Approximate values from a learned model (not calculations):

manganese monouranate in Imma by ML-r2SCAN+U -> vibrational free energy (100 K) 55.7 meV/atom
NaAlS2 in R-3m by ML-r2SCAN -> vibrational free energy (100 K) 41.6 meV/atom
Ba6Mn2ON6 in R-3 by ML-r2SCAN -> vibrational free energy (100 K) 39.1 meV/atom
MgSnO3 in R3c by ML-r2SCAN+U -> vibrational free energy (100 K) 71.1 meV/atom
RbYS2 in R-3m by ML-r2SCAN -> vibrational free energy (100 K) 26.0 meV/atom
HfLa2Ni4Sb4 in I-42m by ML-r2SCAN -> vibrational free energy (100 K) 20.4 meV/atom
NaP4N7 in C2/c by ML-r2SCAN -> vibrational free energy (100 K) 111.6 meV/atom
Ti3NbP4 in Pm-3m by ML-r2SCAN -> vibrational free energy (100 K) 44.1 meV/atom
Ni2AcTaO6 in R3 by ML-r2SCAN+U -> vibrational free energy (100 K) 58.4 meV/atom
Tl2Sn(IO3)6 in R-3 by ML-r2SCAN -> vibrational free energy (100 K) 55.4 meV/atom
Ce8Pt2ZrO20 in C2/m by ML-r2SCAN+U -> vibrational free energy (100 K) 54.7 meV/atom
Ca2BeN2 in I4/mmm by ML-r2SCAN -> vibrational free energy (100 K) 71.6 meV/atom
scandium digermanide in Cmcm by ML-r2SCAN -> vibrational free energy (100 K) 26.8 meV/atom
Zn7Ag2Pt in P-31m by ML-r2SCAN -> vibrational free energy (100 K) 16.1 meV/atom
tribarium diarsenate in Cmce by ML-r2SCAN+U -> vibrational free energy (100 K) 56.7 meV/atom
PS2 in C2 by ML-r2SCAN+rVV10 -> vibrational free energy (100 K) 44.2 meV/atom
YMnS4 in I41/amd by ML-r2SCAN+U -> vibrational free energy (100 K) 36.9 meV/atom
Ru5Al3 in I4/mcm by ML-r2SCAN -> vibrational free energy (100 K) 38.5 meV/atom
Hf5Ge12Sb4Pt15 in P4/mbm by ML-r2SCAN -> vibrational free energy (100 K) 19.2 meV/atom
AgF4 in Fdd2 by ML-r2SCAN -> vibrational free energy (100 K) 45.4 meV/atom
Mg3Al2Se6 in R3 by ML-r2SCAN+rVV10 -> vibrational free energy (100 K) 32.2 meV/atom
Tl2MnSnS4 in C2/c by ML-r2SCAN -> vibrational free energy (100 K) 18.8 meV/atom
Zn2Be5O7 in C2 by ML-r2SCAN -> vibrational free energy (100 K) 98.2 meV/atom
RbBaY3Te4S2 in R-3m by ML-r2SCAN -> vibrational free energy (100 K) 15.4 meV/atom